Ga(010) on LiCl(001) (rock salt structure)
functional: ML-r2SCAN+rVV10 with HSE06 band edges
n-type SBH: 4.37 eV

amorphous Nb0.68Sc0.23Ba0.09O1.158N0.651
functional: ML-r2SCAN+rVV10
remark: a learned potential made the glass
modulus of elasticity in tension: 113 GPa

Bi2CoGaO6 (Cm)
functional: ML-DFT-r2SCAN
hole effective mass: 1.57 m_0

tetragonal SrBeSi2S6 (I4/mcm)
functional: ML-r2SCAN and r2SCAN+rVV10
static dielectric constant ε_0: 7.9

tetragonal Ba2MgGa4Al3 (P-4m2)
functional: ML-DFT-r2SCAN
plasma frequency: 3.78 eV

rhombohedral LiHoSb2S6O(0001) surface (R-3m)
functional: ML-r2SCAN+D4
E_surf: 0.13 J/m^2

Ni3Sn4 on a 4H-SiC (0001) substrate
functional: ML-DFT-r2SCAN
specific interfacial energy: 1.60 J/m^2

HgC6As (P3), (10-10) surface
functional: ML-r2SCAN+D4
E_surf: 1.24 J/m^2

amorphous Si61Ta34Sr5 oxide
functional: ML-DFT-r2SCAN
remark: a learned potential made the glass
formation energy per atom (ΔE_f): -2.96 eV atom⁻¹

hexagonal La (P63/mmc), dilute solid solution of silicon
functional: ML-DFT-r2SCAN
heat of solution ΔH_sol from the pure element: -1.04 eV

rhombohedral ThHf2N2 (R-3m)
functional: ML-DFT-r2SCAN
K_0: 185 GPa

trigonal Cr37Te36(01-12) surface (P3)
functional: ML-DFT-r2SCAN
vacuum work function: 4.82 eV